Within ML-HSE06 with spin–orbit coupling, the In$_{0.375}$Ga$_{0.625}$As$_{0.875}$Sb$_{0.125}$–CdMgS (81.25% Cd) heterointerface, pseudomorphic on InP(001) (remark: this method failed a lab check) is found to have a valence-band offset (first layer minus the second layer) of 1.67 eV.
the AlGaN$_2$(0001)–ReSi interface was studied in ML-r2SCAN with HSE06 band edges (remark: this method failed a lab check), where its Φ$_{Bn}$ equals 1.15 eV.
The (211) facet of orthorhombic BaRh$_3$Si$_2$ (No. 74) was studied in ML-r2SCAN, where its specific surface energy equals 1.42 J/m2.
Within ML-r2SCAN, Ni$_{56}$Co$_{27}$Ge$_{11}$Si$_6$ glass (remark: a learned potential made the glass; the modulus is about 15% above a fully relaxed glass's) is found to have a modulus of elasticity in tension of 127 GPa.